Properties predicted by machine learning for real and hypothetical materials (not first-principles results)

| Crystal | Method | Mass density [g cm⁻³] |
|---|---|---|
| amorphous Se9S87Ga4 | an ML model of a learned potential | 2.27 |
| amorphous As–Te (29 at.% As and 71 at.% Te) | an ML model of a learned potential | 5.58 |
| amorphous TaSiAlOx (Ta:Si:Al = 40:38:22) | an ML model of a learned potential | 4.26 |
| amorphous Ge60Al29Ta11 oxide | an ML model of a learned potential | 3.69 |
| amorphous MgTaOx (Mg:Ta = 60:40) | an ML model of a learned potential | 5.59 |
| amorphous Ga–Sb–Se–S (7 at.% Ga, 34 at.% Sb, 35 at.% Se and 24 at.% S) | an ML model of a learned potential | 4.77 |
| amorphous As–Se–S (53 at.% As, 12 at.% Se and 35 at.% S) | an ML model of a learned potential | 3.56 |
| amorphous lanthanum aluminum oxide (Al/(La+Al) = 0.43) | an ML model of a learned potential | 5.00 |